compound & space group & method & result \\
\hline
triclinic C20H19NO4Mo & P1 & ML-r²SCAN+rVV10 & hole mass 18 m_0 \\
Ge3Te2O9 & P63/m & ML-HSE06 & high-frequency dielectric constant 3.4 \\